# Output of a DFT surrogate for materials that may not exist (not simulated directly)

When As<sub>4</sub>Ca<sub>5</sub>P<sub>4</sub> (C2/m) is calculated with ML-r2SCAN meta-GGA, the hole effective mass is 0.67 m₀. When MgVF5 (C2/c) is calculated with ML-r²SCAN+U, the CBM effective mass is 20.9 m₀. We ran ML-r2SCAN meta-GGA on glassy Te<sub>43</sub>As<sub>33</sub>S<sub>24</sub> (remark: a learned potential made the glass) and found that its ε<sub>s</sub> is 19.9. We ran ML-r2SCAN meta-GGA on glassy Si<sub>0.77</sub>Y<sub>0.17</sub>La<sub>0.06</sub>O<sub>1.19</sub>N<sub>0.46</sub> (remark: a learned potential made the glass) and found that its energy of formation is -2.52 eV/atom. We ran ML-r2SCAN meta-GGA on a largely disordered LaMg/HfO<sub>2</sub> gate stack (remark: a learned potential made the glass; this method failed a lab check) and found that its eWF is 3.30 eV. When the (10-14) surface of Ca2Zr7O16 (R-3) (from the bulk band edges) is calculated with ML-r2SCAN meta-GGA, the valence band maximum below the vacuum level is 6.71 eV. We ran ML-r2SCAN meta-GGA on Zn2GeO3 (Cmc21) (temperature: 300) and found that its isotropic average of the lattice thermal conductivity tensor at 300 K without isotopic disorder (phonon Boltzmann equation, r2SCAN meta-GGA) is 7.9 W m⁻¹ K⁻¹. When the In (101)/orthorhombic perovskite-structured NaTaO<sub>3</sub> (120) interface is calculated with ML-r²SCAN+rVV10 (remark: this method failed a lab check), the interfacial cleavage energy is 0.38 J/m2. We ran ML-r2SCAN meta-GGA on glassy Al<sub>2</sub>O<sub>3</sub>–ZrO<sub>2</sub>–TiO<sub>2</sub>–GeO<sub>2</sub> (19.8 mol% Al<sub>2</sub>O<sub>3</sub>, 29.9 mol% ZrO<sub>2</sub>, 26.3 mol% TiO<sub>2</sub>, 24 mol% GeO<sub>2</sub>) (remark: a learned potential made the glass) and found that its ε<sub>s</sub> is 14.8. When amorphous Mg59Zr20Al17Y4 oxide is calculated with ML-r2SCAN meta-GGA (remark: a learned potential made the glass), the ε<sub>s</sub> is 13.4. We ran ML-PBEsol+U on Tl<sub>2</sub>MnF<sub>5</sub>·H<sub>2</sub>O (Cmcm) and found that its high-frequency dielectric constant ε<sub>∞</sub> is 3.32. We ran ML-r²SCAN with HSE06 band edges on the point defect Ta<sub>Sb</sub> in Gd<sub>3</sub>O<sub>36</sub>SbTa<sub>12</sub> (Cm) (at the chemical potential limit most favorable to the defect) (remark: further charges may be stable) and found that its formation energy (E<sub>F</sub> = E<sub>g</sub>/2) is 1.22 eV. When In2TeSe4 (P-1) is calculated with ML-GW (G0W0@r²SCAN), the estimated E<sub>gap</sub> is 1.74 eV. When the Ga (010)/rock salt-structured LiF (001) interface is calculated with ML-r²SCAN+rVV10 (remark: this method failed a lab check), the interfacial cleavage energy is 0.20 J/m2. When N<sub>5</sub>Ta<sub>4</sub> (I4/m) is calculated with ML-r2SCAN meta-GGA, the bulk elastic modulus is 313 GPa. When CeO<sub>10</sub>Ti<sub>4</sub> (I4/mmm) is calculated with ML-HSE06 hybrid DFT, the E<sub>f</sub> is -3.23 eV/atom. When Pt3Lu on amorphous HfO2 is calculated with ML-r2SCAN meta-GGA (remark: a learned potential made the glass), the unrelaxed work of separation is 2.43 J/m2. When glassy Se<sub>68</sub>Ge<sub>25</sub>Si<sub>7</sub> is calculated with ML-HSE06 hybrid DFT (remark: a learned potential made the glass), the estimated E<sub>g</sub> (without band tails) is 2.35 eV. When Bi<sub>4</sub>Pd<sub>2</sub>Pt<sub>2</sub>RhSr (Pca2<sub>1</sub>) is calculated with ML-r²SCAN+rVV10, the plasma frequency is 3.36 eV. When Cs2Te2 (Cmce) is calculated with ML-HSE06 hybrid DFT, the estimated E<sub>gap</sub> is 1.71 eV. When KOTl (R-3) is calculated with ML-r2SCAN meta-GGA, the estimated E<sub>gap</sub> is 1.70 eV. When glassy ZnO–SiO<sub>2</sub> (56 mol% ZnO, 44 mol% SiO<sub>2</sub>) is calculated with ML-r²SCAN+rVV10 (remark: a learned potential made the glass), the formation energy E<sub>f</sub> is -2.32 eV/atom. We ran ML-HSE06 hybrid DFT on the neutral point defect V<sub>Y</sub> in Ge<sub>2</sub>NiY<sub>2</sub> (C2/m) (Y-rich) and found that its formation enthalpy is 3.63 eV. We ran ML-r2SCAN meta-GGA on MgS<sub>2</sub>Sn (R-3m) and found that its r2SCAN electronic dielectric constant is 9.9. When a (213)-oriented surface of DyO<sub>4</sub>V (I4<sub>1</sub>/amd) (from the bulk band edges) is calculated with ML-HSE06 hybrid DFT (remark: 4f levels left out), the valence band maximum below the vacuum level is 8.65 eV. We ran ML-r2SCAN meta-GGA on MgRhSr (I4<sub>1</sub>md) and found that its modulus of elasticity in shear is 22.4 GPa. When glassy Se<sub>56</sub>Si<sub>23</sub>Te<sub>21</sub> is calculated with ML-r²SCAN+rVV10 (remark: a learned potential made the glass), the density is 3.95 g/cc. When CCo<sub>2</sub>Ge<sub>2</sub>Y<sub>2</sub> (C2/m) is calculated with ML-r2SCAN meta-GGA, the bulk elastic modulus is 117 GPa. We ran ML-r2SCAN meta-GGA on amorphous Al44Mg30Sc26 oxide (remark: a learned potential made the glass) and found that its energy of formation is -3.19 eV/atom. We ran ML-r2SCAN meta-GGA on Nb solute in Ir at 550 K and found that its free energy of grain boundary segregation is -0.34 eV. When In0.75Ga0.25P/InP0.875Sb0.125 on GaSb(001) is calculated with ML-HSE06 + spin-orbit coupling (remark: this method failed a lab check), the valence band offset E<sub>v</sub>(In<sub>0.75</sub>Ga<sub>0.25</sub>P) − E<sub>v</sub>(InP<sub>0.875</sub>Sb<sub>0.125</sub>) is -0.07 eV. When a (401)-oriented surface of OsSi<sub>2</sub> (Cmce) (from the bulk band edges) is calculated with ML-HSE06 hybrid DFT, the valence band maximum below the vacuum level is 5.03 eV.